Please note that all values here are machine-learned estimates of the indicated method's results, not actual calculations or measurements. Some random noise has been added.

The entry for the RhTe₂/Ge (110) interface with Se at a site normally held by Ge (remark: an idealized interface) records the estimated DFT (r2SCAN) interface segregation energy (lowest-energy interface site minus semiconductor bulk site) as about -1.68 eV.
If you need the interfacial segregation energy (energy at the preferred interface site, taking the semiconductor interior as zero) for the Cu interstitial at the plane of contact between Y and Si (110) (remark: an idealized interface), estimated DFT (r2SCAN) gives about -1.8 eV.
Based on estimated DFT (r2SCAN), the best-site segregation energy for the S interstitial where Na (bcc) meets Si (100) (remark: an idealized interface) is estimated at -4.1 eV.
Going by estimated DFT (r2SCAN), the energy of segregation (dopant at the optimal interface site minus dopant in the semiconductor) for C at an interstitial site at the Ge (100) face beneath a layer of VSi₂ (remark: an idealized interface) should be -3.2 eV.
In this work, the segregation energy (energy change on moving the dopant from inside the semiconductor to its most stable interface site) for a single Zr interstitial placed at the Zr₆FeAl₂-on-Si (100) interface (remark: an idealized interface) at the estimated DFT (r2SCAN) level is -2.5 eV.
As for a single Al atom replacing Si placed at the a-Ga₀.₉Al₀.₁O₁.₅-on-Si (100) interface (remark: an idealized interface; a learned potential made the glass), the interfacial segregation energy (energy at the preferred interface site, taking the semiconductor interior as zero) with estimated DFT (r2SCAN) comes out at -1.6 eV.
Result for a substitutional Mg atom at the boundary between SiGe (100) and a film of AuGa (remark: an idealized interface), estimated DFT (r2SCAN) level, segregation energy per atom (most stable interface position minus a position inside the semiconductor): -2.2 eV.
The estimated DFT (r2SCAN) value of the best-site segregation energy for the Se_Ge substitutional defect at the interface that Ge (110) forms with Lu₃Si₅ (remark: an idealized interface) is about -2.2 eV.
Using estimated DFT (r2SCAN), we find that the dopant segregation energy (positive if the dopant prefers the semiconductor interior to every interface site) for a single S atom replacing Si at the a-HfO₁.₂₂N₀.₅₂/SiGe (100) interface (remark: an idealized interface; a learned potential made the glass) is -1.7 eV.
[estimated DFT (r2SCAN)] The segregation energy per atom (most stable interface position minus a position inside the semiconductor) for Be substituting for Ge at the boundary between Ge (111) and a film of Tl (remark: an idealized interface) is 0.0 eV.
This section concerns one N atom in an interstitial position at the SiGe (100) face beneath a layer of La₃Sn₇ (remark: an idealized interface), whose interfacial segregation energy in estimated DFT (r2SCAN) is about -2.3 eV.
